CaSbO(AsO$_{4}$) (P2$_{1}$2$_{1}$2$_{1}$); ML-r2SCAN+U; hole mass: 2.76 m_e
Tl2LaAcSe4 (P2/m); ML-r2SCAN+rVV10; hole mass: 0.39 m_e
GeSeS$_{3}$ (C222$_{1}$); ML-r2SCAN+rVV10; hole mass: 1.70 m_e
Sr$_{2}$ZnAsN (P2$_{1}$/m); ML-r2SCAN+rVV10; hole mass: 0.318 m_e
AlFeC2Br2O5 (P21); ML-r2SCAN+rVV10; hole mass: 10.9 m_e
GdLa$_{7}$O$_{12}$ (I2$_{1}$2$_{1}$2$_{1}$); ML-r2SCAN; hole mass: 5.9 m_e
triclinic C₄H₆CdClN₃O₃Se (P1̄); ML-r2SCAN+rVV10; hole mass: 6.4 m_e
hydridosilsesquioxane (P1); ML-r2SCAN; hole mass: 5.4 m_e